Estimated by a model fitted to DFT

* Pm-3m TmIn3(110) on R-3c InF3(01-12): ML-predicted r2SCAN+rVV10 (remark: this method failed a lab check: work of separation) work of separation 2.1 J m⁻²
* SrHg (110) on FeCo (110): ML-predicted r2SCAN+rVV10 work of separation 2.4 J m⁻²
* SmRh (100) on beryllium silicon nitride (100): ML-predicted r2SCAN+rVV10 (remark: this method failed a lab check: work of separation) work of separation 2.8 J m⁻²
* dimolybdenum carbide (101) on tetragonal zirconia (101): ML-predicted r2SCAN+rVV10 (remark: this method failed a lab check: work of separation) work of separation 1.9 J m⁻²
* P-62m TaN(11-20) on R-3m LiPb(11-20): ML-predicted r2SCAN+rVV10 work of separation 1.6 J m⁻²
* Cu₃Sn (001) on diplatinum silicide (112): ML-predicted r2SCAN+rVV10 work of separation 2.6 J m⁻²
* tantalum tetratelluride (100) on rhodium monotelluride (101̄0): ML-predicted r2SCAN+rVV10 work of separation 0.3 J m⁻²
* Hf₅Al₃N (101̄0) on Hf₅Si₃ (101̄0): ML-predicted r2SCAN+rVV10 work of separation 4.4 J m⁻²
* calcium molybdate (112)–gold (001) interface: ML-predicted r2SCAN+rVV10 (remark: this method failed a lab check: a work of adhesion's change between two substrates) work of separation 0.6 J m⁻²
* SrIn₂P₂ (0001) on tetragonal zirconia (101): ML-predicted r2SCAN+rVV10 work of separation 1 J m⁻²
* Ta₂AlC (0001) on dinickel boride (101): ML-predicted r2SCAN+rVV10 work of separation 5.4 J m⁻²
* nickel disilicide (111) on Ta₃AlC₂ (0001): ML-predicted r2SCAN+rVV10 work of separation 3.9 J m⁻²
* beryllium (101̄1) on gold (110): ML-predicted r2SCAN+rVV10 work of separation 3 J m⁻²
* SrMg (100) on YRh₂ (100): ML-predicted r2SCAN+rVV10 work of separation 2.7 J m⁻²
* Co₂Al₉ (101) on titanium diselenide (0001): ML-predicted r2SCAN+rVV10 work of separation 1.5 J m⁻²
* trivanadium silicide (100) on Ba₃P₁₄ (010): ML-predicted r2SCAN+rVV10 (remark: this method failed a lab check: work of separation) work of separation 2.3 J m⁻²
* copper (110) on silicon disulfide (100): ML-predicted r2SCAN+rVV10 (remark: this method failed a lab check: work of separation) work of separation 0.5 J m⁻²
* bcc tungsten (100) on Gd₂BiO₂ (103): ML-predicted r2SCAN+rVV10 work of separation 3 J m⁻²
* silicon carbide (100) (F4̄3m) on silver bromide (100): ML-predicted r2SCAN+rVV10 work of separation 2 J m⁻²
* yttrium phosphate (100)–iridium (111) interface: ML-predicted r2SCAN+rVV10 (remark: this method failed a lab check: a work of adhesion's change between two substrates) work of separation 0.8 J m⁻²
* Pm-3m TiIr3(110) on P63/mmc LaSeF(10-10): ML-predicted r2SCAN+rVV10 (remark: this method failed a lab check: work of separation) work of separation 1.1 J m⁻²
* yttrium monosilicide (010) on Zr₅Te₄ (100): ML-predicted r2SCAN+rVV10 work of separation 0.8 J m⁻²
* CuAl (001) on lead sulfide (100): ML-predicted r2SCAN+rVV10 (remark: this method failed a lab check: work of separation) work of separation 1.4 J m⁻²
* gallium (111) on nickel monoboride (010): ML-predicted r2SCAN+rVV10 work of separation 2.2 J m⁻²
* Pm-3m NbO(100) on Fdd2 Sr3As4(110): ML-predicted r2SCAN+rVV10 (remark: this method failed a lab check: work of separation) work of separation 1.9 J m⁻²
* lanthanum hexaboride (111) on magnesium germanium phosphide (100): ML-predicted r2SCAN+rVV10 (remark: this method failed a lab check: work of separation) work of separation 1.2 J m⁻²
* PdGa (100) on rhodium (111): ML-predicted r2SCAN+rVV10 work of separation 3.5 J m⁻²
* copper diselenide (101) on V₂B₃ (010): ML-predicted r2SCAN+rVV10 work of separation 3.7 J m⁻²
* indium (110) on titanium monosilicide (001): ML-predicted r2SCAN+rVV10 work of separation 1.7 J m⁻²
* Mo-terminated trimolybdenum silicide (001)–lanthanum (111) interface: ML-predicted r2SCAN+rVV10 (remark: this method has passed no lab check, and failed one on pairs that react) work of separation 3 J m⁻²
* tungsten diboride (0001) on copper(I) bromide (111)A: ML-predicted r2SCAN+rVV10 (remark: this method failed a lab check: work of separation) work of separation 1.9 J m⁻²
* cubic carbon (111) on cubic germanium telluride (110): ML-predicted r2SCAN+rVV10 work of separation 2.6 J m⁻²